{"formula": "tetragonal Pd2Pt2PSi", "sg": "P4mm", "xc": "ML-hybrid DFT (HSE06)", "predicted band gap [eV]": 0.00}